Predictions of a model fitted to DFT for materials that may not exist (not first-principles results).

According to ML-DFT (r2SCAN), a neutral Vac$_{\mathrm{Y}}$ center in yttrium carbide Y$_3$C$_4$ (P4/mnc) (yttrium-rich environment) has a formation energy of 3.99 eV.